Surrogate-model predictions

When VTc (110) with an Au (110) overlayer is calculated with estimated r²SCAN+rVV10, the interface separation energy is 3.77 J/m^2. When MgTa2O6 (100) with a ZrPtGe (001) overlayer is calculated with estimated r²SCAN+rVV10 (remark: this method failed a lab check: work of separation), the interface separation energy is 1.2 J/m^2. When BaSi2O5 (100) with a body-centered cubic W (110) overlayer is calculated with estimated r²SCAN+rVV10 (remark: this method failed a lab check: work of separation), the interface separation energy is 0.25 J/m^2. When Pt(111) on ThO2(110) (fluorite structure) is calculated with estimated r²SCAN+rVV10 (remark: this method failed a lab check: a work of adhesion's change between two substrates), the work of interfacial separation per unit area is 1.33 J/m^2. We ran estimated r²SCAN+rVV10 on ε-GaSe (0001) with a Cu3Al (100) overlayer (remark: this method failed a lab check: work of separation) and found that its interface separation energy is 0.34 J/m^2. When InAs (110) with an Au (110) overlayer is calculated with estimated r²SCAN+rVV10 (remark: this method failed a lab check: work of separation), the interface separation energy is 1.42 J/m^2. When Au (100) with a Mo3Si (100) overlayer is calculated with estimated r²SCAN+rVV10, the interface separation energy is 3.2 J/m^2. When Pd2B (101) with a TiTc (111) overlayer is calculated with estimated r²SCAN+rVV10, the interface separation energy is 4.44 J/m^2.